Compound  Symmetry  Theory  Valence spin splitting [meV]
Si23H14Cl2O  P-1  ML-r²SCAN + SOC  0.00
K3Pr3Fe2Sn3TeSe10  P3m1  ML-r²SCAN + SOC  7.80
Sr2YAlSe5  Cmc21  ML-r²SCAN + SOC  0.00
C3H7NO5  P21/c  ML-r²SCAN + SOC  0.00
CsK3Te2  Pn-3m  ML-r²SCAN + SOC  0.00
CsHg2Br5  P21/m  ML-r²SCAN + SOC  0.00
ThMo6Se2S6  R-3  ML-r²SCAN + SOC  0.00
NaTlAs2O7  C2/c  ML-r²SCAN + SOC  0.00